Estimates, from a fitted model

ML-estimated volume per atom [Å³]:
EuInNi 22.2
Nd0.75Pr0.25BO3 12.06
H15Mo3Se3S4P3 14.53
Gd2Mn3Sb4Se12 24.9
YSbAu2 21.5
Sr3P3BrO10 (Pnma) 14.93
Ce2Y3Ag9As7 (P-6) 20.6
Sc0.28Al0.72N 11.12
bismuth phosphide 25.9
SiMg4In4H10 13.50
Sr2Mg2Sb2O 24.7
C13H6F3I2Cs 15.19
CoVNiO4 10.52
VCdH8N6ClO3 10.58
Rb2As3 35.1
Na2NiAs 20.3
H10HgC6Cl 10.70
BaTe2O5 17.56
EuTePdF 20.5
FeAs2BrO7 14.67
VH4C4S6F 15.67
TiNi3H6C6N9F7 11.89
H6K4O11Se2 14.01
Ce6FePt10 (P4_1) 20.0
MgCa2F6 12.69
ZrLi4S4 18.91
Ni2C 9.23
Rb2Mn3As2H2O10 13.93
K2MnAs2S5 25.6
LaCsSe2O8 16.44
Nb4Ru2B3 12.54
Ca4Mn3B3LiO15 10.71